Surrogate-model predictions

Crystal & Symmetry & System & Method & Remark & Result \\
\hline
cubic GaAs & - & As substituting for Ga paired with Y in place of one Ga atom & ML-predicted HSE06 & shallow levels aren't counted & +2/+1 ionization level above the VBM 0.48 eV \\
4H-SiC & - & extra F atom between lattice sites and Sn occupying one C site on neighbouring sites & ML-predicted HSE06 & - & association energy for Sn_C(+1) + F_i(-1) → Sn_C–F_i(0) 1.24 eV \\
HfO2 & Pca21 & one Nb atom in place of a host Hf atom and one Ag atom in place of a host Hf atom on neighbouring sites & ML-HSE06 & shallow levels aren't counted & transition level above valence band (0/-1) 1.46 eV \\
AlAs (aluminum arsenide) & F$\bar{4}$3m & interstitial vanadium diffusion, zinc-blende, q=+3 & ML-predicted r2SCAN & - & migration barrier 1.44 eV \\
beta-Si3N4 & P63/m & Sb occupying one Si site paired with a vacant Si site at nearest-neighbour distance & ML-predicted HSE06 & - & binding energy of the neutral pair 4.6 eV \\
hafnon, HfSiO4 & - & Be on Si's site next to Zn on Si's site & ML-predicted HSE06 & shallow levels aren't counted & transition level for -3/-4 relative to the VBM 2.9 eV \\
quartz-type GeO2 & - & substitutional C on the Ge sublattice paired with Ti substituting for Ge & ML-HSE06 & - & binding energy for all-neutral constituents 0.22 eV \\
BN & - & La_B–V_B complex with charge -3, zinc-blende & ML-predicted r2SCAN & - & kinetic barrier to long-range diffusion 3.84 eV \\
Ge & Fd-3m & 0 state of diffusing Bi interstitials, diamond-cubic & ML-predicted HSE06 & - & migration enthalpy 1.11 eV \\
low quartz (SiO2) & - & fluorine atom at an interstitial site next to interstitial silicon & estimated HSE06 & shallow levels aren't counted & +1/-1 charge-state transition energy above the VBM 5.75 eV \\
bixbyite Sc2O3 & - & single F atom replacing O immediately neighbouring substitutional Nb on the Sc site & surrogate HSE06 & shallow levels aren't counted & distance of the +1/0 level below the conduction band 0.7 eV \\
β-Ga2O3 & C2/m & nearest-neighbor pair of an extra, interstitial Be atom and Sb replacing a Ga atom & estimated HSE06 & shallow levels aren't counted & +4/+2 level relative to the VBM 2.6 eV \\
alpha-Al2O3 & - & nearest-neighbour pair of substitutional P on the O site and Sb occupying one Al site & surrogate HSE06 & - & E_B (neutral) 2.62 eV \\
GaN & P63mc & Mn migration by the interstitial mechanism, wurtzite, charge +1 & surrogate r2SCAN & - & energy barrier for diffusion (excluding formation) 1.58 eV \\
SnO & P4/nmm & diffusing La interstitials in the +3 charge state, tetragonal & estimated HSE06 & - & migration barrier 1.14 eV \\
cassiterite (SnO2) & - & complex of boron at a tin site and a gallium atom occupying a tin site & ML-predicted HSE06 & - & neutral complex dissociation energy 1.02 eV \\
monoclinic ZrO2 & - & C on Zr's site next to S on O's site & ML-estimated HSE06 & - & complex binding energy, C_Zr(0) + S_O(+4) → C_Zr–S_O(+4) 3.79 eV \\
bixbyite In2O3 & Ia-3 & Mn_In-V_O pair & ML-estimated HSE06 & shallow levels aren't counted & ε(+3/+2) measured down from the conduction band edge 2.04 eV \\
silicon & - & interstitial Li with an interstitial C atom as its nearest neighbour & estimated HSE06 & shallow levels aren't counted & transition level above valence band (0/-1) 1.05 eV \\
tetragonal SrTiO3 & - & N on O's site next to a vacancy of Ti & surrogate HSE06 & - & complex binding energy, N_O(+4) + v_Ti(-1) → N_O–v_Ti(+3) 3.63 eV \\
InGaZnO4 & P2/m & substitutional Ca on the Zn sublattice next to substitutional Mg on the Zn sublattice, an ordered alloy & surrogate HSE06 & - & binding energy (Fermi level at the valence band's top) 0.04 eV \\
bulk 2H-MoS2 & - & Zr_Mo-O_i pair & surrogate HSE06 & - & binding energy of the complex formed via Zr_Mo(-2) + O_i(0) → Zr_Mo–O_i(-2) 0.11 eV \\
ZnO & - & mobile interstitial F carrying total charge +1, wurtzite & ML-predicted r2SCAN & - & migration barrier 1.36 eV \\
zircon-type ZrSiO4 & - & Cl occupying one O site directly beside the In_Si substitutional defect & ML-estimated HSE06 & shallow levels aren't counted & ε(+1/0) above the valence band maximum 0.66 eV \\
HfZrO4 & Pc & Mg on Hf's site next to interstitial O, an ordered alloy & ML-HSE06 & - & E_B (neutral) 1.7 eV \\
wurtzite AlN & - & C_Al with a neighbouring V_Al [-2] & ML-estimated HSE06 & - & migration barrier 3.29 eV \\
wurtzite BeO & - & Ta(i) [+5] & ML-estimated r2SCAN & - & rate-limiting migration barrier 3.15 eV \\
Y2O3 & Ia-3 & Te on O moving with a neighbouring V_O with charge +2, bixbyite & ML-predicted r2SCAN & - & migration energy 2.37 eV \\